Estimates from a network trained on simulations for real and hypothetical materials (not first-principles results).

ML-PBEsol run on InPt2Nd (Pmma) finished: resistivity at 300 K = 27 μΩ cm
ML-r2SCAN run on GeIrSe4 (Pnma) finished: resistivity at 300 K = 120 μΩ cm
ML-r2SCAN run on VSb4S3 (P-3m1) finished: resistivity at 300 K = 107 μΩ cm
ML-PBEsol + spin-orbit coupling run on Sb2Te (P-3m1) finished: resistivity at 300 K = 25 μΩ cm
ML-PBEsol run on ScMn2Ga5 (P4/mmm) finished: resistivity at 300 K = 26 μΩ cm
ML-r2SCAN run on Sn2In2TiMg2Y (Pm) finished: resistivity at 300 K = 43 μΩ cm
ML-PBEsol + spin-orbit coupling run on iridium disulphide (C2/m) finished: resistivity at 300 K = 62 μΩ cm
ML-PBEsol run on Zr4BN3 (P2/c) finished: resistivity at 300 K = 22 μΩ cm
ML-PBEsol + spin-orbit coupling run on As16Te3 (R-3m) finished: resistivity at 300 K = 55 μΩ cm
ML-r2SCAN run on Nb10P7 (P-31m) finished: resistivity at 300 K = 102 μΩ cm
ML-r2SCAN run on Yb2ScB8 (P21/m) finished: resistivity at 300 K = 39 μΩ cm
ML-r2SCAN run on Cu12V4Nb2Ac3Si12 (Fmm2) finished: resistivity at 300 K = 98 μΩ cm
ML-PBEsol + spin-orbit coupling run on GaAl15Sr10Ge14 (Pc) finished: resistivity at 300 K = 80 μΩ cm
ML-PBEsol + spin-orbit coupling run on In7Ba3 (Cmmm) finished: resistivity at 300 K = 81 μΩ cm
ML-r2SCAN run on Ag2NiIn4Sb2 (Pm) finished: resistivity at 300 K = 28 μΩ cm
ML-PBEsol run on Eu3V3B6Rh11 (P-1) finished: resistivity at 300 K = 85 μΩ cm